Surrogate-model predictions

Calculations on P63/mmc Ta2AlC(0001) on 6H SiC(0001)B with ML-predicted r2SCAN+rVV10 (remark: this method failed a lab check: work of separation) yield a work of separation per unit area of 5.57 J/m^2. Calculations on Fm-3m ThN(100) on Pnma SrNbO3(010) with ML-predicted r2SCAN+rVV10 yield a work of separation per unit area of 2.31 J/m^2. Calculations on I-4 ZnAl2Te4(100) on Cmcm BaZnOS(010) with ML-predicted r2SCAN+rVV10 yield a work of separation per unit area of 0.21 J/m^2. With ML-predicted r2SCAN+rVV10, we obtain for Cmcm SrSn(010) on P6/mmm YCu5(0001) a work of separation per unit area of 1.55 J/m^2. Calculations on Pm-3n V3Sn(110) on I-42m NiSi3P4(102) with ML-predicted r2SCAN+rVV10 (remark: this method failed a lab check: work of separation) yield a work of separation per unit area of 4.66 J/m^2. Calculations on Zr(0001) on HfSi(210) (FeB structure) with ML-predicted r2SCAN+rVV10 (remark: this method has passed no lab check, and failed one on pairs that react) yield an interface separation energy of 3.78 J/m^2. Calculations on the tetragonal Mo5Ge3 (110)/orthorhombic AlTaO4 (010) interface with ML-predicted r2SCAN+rVV10 (remark: this method failed a lab check: work of separation) yield a work of separation per unit area of 1.49 J/m^2. With ML-predicted r2SCAN+rVV10, we obtain for the L12 NbRh3 (110)/CrB-type NiB (111) interface a work of separation per unit area of 4.14 J/m^2. With ML-predicted r2SCAN+rVV10, we obtain for the body-centered cubic Nb (100)/hexagonal CdSe (11-20) interface (remark: this method failed a lab check: work of separation) a work of separation per unit area of 2.31 J/m^2. With ML-predicted r2SCAN+rVV10, we obtain for the hexagonal YCu5 (10-10)/cubic LaS (100) interface a work of separation per unit area of 1.63 J/m^2. With ML-predicted r2SCAN+rVV10, we obtain for P21/c NdSe2(100) on Pa-3 RuSe2(100) a work of separation per unit area of 1.17 J/m^2. Calculations on the tetragonal Pt2Si (101)/CaCu5-type YCo5 (10-10) interface with ML-predicted r2SCAN+rVV10 yield a work of separation per unit area of 3.32 J/m^2. Calculations on the fluorite-type PtIn2 (110)/hexagonal Zn (0001) interface with ML-predicted r2SCAN+rVV10 yield a work of separation per unit area of 1.48 J/m^2. With ML-predicted r2SCAN+rVV10, we obtain for the hexagonal MoSe2 (0001)/trigonal AgScSe2 (0001) interface a work of separation per unit area of 0.59 J/m^2. With ML-predicted r2SCAN+rVV10, we obtain for the cubic ZrIr3 (100)/orthorhombic Ca2Si (001) interface (remark: this method failed a lab check: work of separation) a work of separation per unit area of 3.71 J/m^2. Calculations on the bcc Cr (100)/monoclinic HgCdO2 (100) interface with ML-predicted r2SCAN+rVV10 (remark: this method failed a lab check: work of separation) yield a work of separation per unit area of 3.26 J/m^2. With ML-predicted r2SCAN+rVV10, we obtain for the orthorhombic CuTe (001)/hexagonal Si3N4 (10-10) interface (remark: this method failed a lab check: work of separation) a work of separation per unit area of 0.47 J/m^2. Calculations on the hexagonal NbSe2 (0001)/trigonal Sc2C (0001) interface with ML-predicted r2SCAN+rVV10 yield a work of separation per unit area of 3.97 J/m^2. With ML-predicted r2SCAN+rVV10, we obtain for the orthorhombic ZrSi (010)/cubic BaSe (100) interface (remark: this method failed a lab check: work of separation) a work of separation per unit area of 0.52 J/m^2. Calculations on Hf (0001) deposited on B-terminated W2B (001) with ML-predicted r2SCAN+rVV10 (remark: this method has passed no lab check, and failed one on pairs that react) yield an interface separation energy of 4.85 J/m^2. With ML-predicted r2SCAN+rVV10, we obtain for the cubic Pd13Te3 (111)/hexagonal WSe2 (0001) interface (remark: this method failed a lab check: work of separation) a work of separation per unit area of 0.97 J/m^2. With ML-predicted r2SCAN+rVV10, we obtain for Fm-3m Ir(110) on F-43m InSb(100) (remark: this method failed a lab check: work of separation) a work of separation per unit area of 3.29 J/m^2. With ML-predicted r2SCAN+rVV10, we obtain for the cubic BaNbO3 (110)/double perovskite Ca3WO6 (001) interface (remark: this method failed a lab check: work of separation) a work of separation per unit area of 1.73 J/m^2. With ML-predicted r2SCAN+rVV10, we obtain for Cmcm TaB(010) on Im-3m W(110) a work of separation per unit area of 6.38 J/m^2.